Estimates from a network trained on simulations for known or invented materials (not simulated directly).

Q: What does ML-r2SCAN meta-GGA give for the (111) surface of In2HgO4 (space group #227)?
A: The E_surf is 1.2 J/m^2.

Task: estimate the ML-r2SCAN+rVV10 result for F-43m ZnS(111)A on P6322 BaAl2O4(0001) (remark: this method failed a lab check).
Answer: separation work 1.4 J/m^2

Q: What does ML-r2SCAN meta-GGA give for a-Si17.6Y11.6Mg5.3La3O62.5 (remark: a learned potential made the glass)?
A: The predicted gap with tail states is 4.5 eV.

Q: What does ML-DFT (PBEsol) give for Y2TiN2 (space group #174)?
A: The formation enthalpy is -1.5 eV/atom.

Task: estimate the ML-r2SCAN meta-GGA result for the (11-20) surface of ordered SnTe0.25Se1.75 (space group #160).
Answer: ionization potential (IP) 5.7 eV

Task: estimate the ML-r2SCAN meta-GGA result for amorphous Fe81Ta19 oxynitride with 20% N (remark: a learned potential made the glass).
Answer: total dielectric constant (electronic + ionic) 18

Task: estimate the ML-r2SCAN+rVV10 with HSE06 band edges result for Cmcm Sr2Ta2O7(010) on Pm-3m BaSnO3(100).
Answer: valence band offset of the film with respect to the substrate -1.0 eV

Task: estimate the ML-r2SCAN+rVV10 result for the cubic CeO2(111)/rhombohedral LaAlO3(01-12) interface (remark: this method failed a lab check).
Answer: separation work 1.4 J/m^2

Q: What does an ML model of the study of a defect (r2SCAN, against HSE06's band edges) give for the point defect H_i in SrP8O14 (space group #55) (remark: further charges may be stable)?
A: The defect formation energy at mid-gap under the most favorable growth conditions is 1.3 eV.

Q: What does ML-r2SCAN meta-GGA give for La2Al6Cu6Pd17Au3 (space group #160)?
A: The intrinsic resistivity at 300 K is 17 uOhm cm.

Q: What does ML-r2SCAN meta-GGA give for LaNi2Pt2 (space group #139)?
A: The formation enthalpy is -0.6 eV/atom.

Q: What does ML-r2SCAN+rVV10 give for a-Si–Mg–Y–B–O–N (24.3 at.% Si, 7.8 at.% Mg, 3.5 at.% Y, 3.5 at.% B, 48.7 at.% O and 12.2 at.% N) (remark: a learned potential made the glass)?
A: The per-atom formation energy is -2.6 eV/atom.

Task: estimate the ML-r2SCAN meta-GGA result for the (010) surface of SnWO3 (space group #63).
Answer: vacuum work function 3.8 eV

Q: What does ML-HSE06 hybrid DFT give for In8TeW3O28 (space group #155)?
A: The predicted energy gap is 3.6 eV.

Q: What does ML-r2SCANh give for SrZn(ThN2)2 (space group Ccce)?
A: The formation enthalpy is -1.4 eV/atom.

Q: What does ML-r2SCAN and HSE06 give for Gd3GaFeGeS9 (space group Cc)?
A: The static relative permittivity is 14.

Task: estimate the ML-r2SCAN meta-GGA result for the (311) surface of AgRh2Sn4 (space group #227).
Answer: E_surf 0.9 J/m^2

Task: estimate the ML-r2SCAN meta-GGA result for Nb in Ir at 400 K.
Answer: free energy of grain boundary segregation -0.4 eV

Q: What does ML-r2SCAN meta-GGA give for CaPuAu2Ge2 (space group #194)?
A: The predicted energy gap is 0.0 eV.

Q: What does ML-r2SCAN meta-GGA give for Zn16Sn16O47S (space group P1)?
A: The predicted energy gap is 1.4 eV.

Task: estimate the ML-r2SCAN+rVV10 result for a-InGeSbTe (atomic ratio In:Ge:Sb:Te = 8:13:39:40) (remark: a learned potential made the glass).
Answer: per-atom formation energy 0.0 eV/atom

Task: estimate the ML-r2SCAN+rVV10 result for a-AlSi (atomic ratio Al:Si = 37:63, ρ = 2.782 g/cm³) (remark: a learned potential made the glass).
Answer: Young's modulus 138 GPa

Q: What does ML-r2SCAN meta-GGA give for the (010) surface of ordered In0.5Ga1.5O3 (space group #13)?
A: The ionization potential (IP) is 6.9 eV.

Q: What does an ML model of a dielectric-dependent hybrid+SOC give for the β-(In0.125Ga0.875)2O3/β-(Al0.375Ga0.625)2O3 heterojunction, pseudomorphic on β-AlGaO3(−201) (remark: this method failed a lab check)?
A: The conduction band offset of the second layer with respect to the first layer is 0.7 eV.

Q: What does ML-r2SCAN+rVV10 give for amorphous Ge7Te86Se7 (remark: a learned potential made the glass)?
A: The Young's modulus is 19 GPa.

Task: estimate the ML-r2SCAN+rVV10, quasi-harmonic to first order result for TiAsSe (space group Immm).
Answer: direction-averaged linear expansion coefficient αL(300 K) computed with the r2SCAN functional 12 ×10⁻⁶ K⁻¹

Task: estimate the ML-r2SCAN+rVV10 result for the orthorhombic YSi(111)/monoclinic MgV2O6(10-1) interface (remark: this method failed a lab check).
Answer: separation work 1.7 J/m^2

Q: What does an ML model of a dielectric-dependent hybrid+SOC give for PbGeO3/PbHf0.5Ti0.5O3 on YAlO3(001) (remark: this method failed a lab check)?
A: The valence band offset of the first layer with respect to the second layer is -0.3 eV.

Task: estimate the ML-r2SCAN meta-GGA result for MoV5C4 (space group #12).
Answer: K0 254 GPa

Task: estimate the ML-r2SCAN meta-GGA result for LaCoSn3Pd3Rh2 (space group #65).
Answer: shear modulus 48 GPa

Task: estimate the ML-r2SCAN+rVV10 result for a-B:H (59 at.% B and 41 at.% H, ρ = 1.536 g/cm³) (remark: a learned potential made the glass).
Answer: per-atom formation energy 0.0 eV/atom

Task: estimate the ML-r2SCAN with HSE06 band edges result for a film of Nb4N5 on N-terminated diamond(110) (remark: this method failed a lab check).
Answer: n-type barrier height 2.4 eV